Values estimated by a neural network for known or invented materials (not calculations):

When Si(001) covered by Ti₂Ga₃, with segregated P is calculated with ML-r²SCAN, the interfacial energy is 0.77 J m-2. When monoclinic ZnSnGe₂O₆ in C2/c is calculated with ML-r²SCAN, the ε_s is 14.2. When a neutral Se vacancy in Y3ScSe4 in Imma (Se-rich) is calculated with ML-r²SCAN, the formation energy E_f is 4.08 eV. When Mg3Ti16Pt4C9 in P2/m is calculated with ML-r²SCAN, the ΔE_f is -0.86 eV atom⁻¹. We ran ML-r2SCAN+rVV10 on Mn3C6N8S3 in P-6 and found that its conduction-band effective mass is 3.9 mₑ. We ran ML-r2SCAN+rVV10 on hexagonal Cs₂K₃AuP₂ in P6₃/mmc and found that its hole effective mass is 2.10 mₑ. When the a-Hf₀.₈Zr₀.₂O₂/Ge insulator-semiconductor interface is calculated with ML-r2SCAN with hybrid band edges, after melting in r2SCAN (remark: this method failed a lab check), the electron barrier height is 2.56 eV. When orthorhombic MnSiO₃ in Pbcn is calculated with ML-r2SCAN+U, the conduction-band effective mass is 0.46 mₑ. When tetragonal La₂RuPt₃P₄ in P4̄m2 is calculated with ML-r²SCAN, the predicted band gap is 0.00 eV. We ran ML-r2SCAN with HSE06 band edges on Si(111) covered by YB₂ (remark: this method failed a lab check) and found that its Φ_Bn is 0.40 eV. We ran ML-r²SCAN on triclinic KTl(SeO₄)₂ in P1̄ and found that its conduction-band effective mass is 0.61 mₑ. We ran ML-r2SCAN+rVV10 on an orthorhombic AlGaN₂(010) [wurtzite (10-10)]/tetragonal HfO₂(001) stack (remark: this method failed a lab check) and found that its separation work is 1.75 J m-2.